Estimates for ideal, clean interfaces

surrogate r2SCAN+rVV10 predicts that cubic AuZn(100) on fcc Ag(110) has a work of separation per unit area of 2.27 J m-2. surrogate r2SCAN+rVV10 predicts that Pm-3m ThRh3(111) on P4/mmm FePt(001) has a work of separation per unit area of 4.11 J m-2.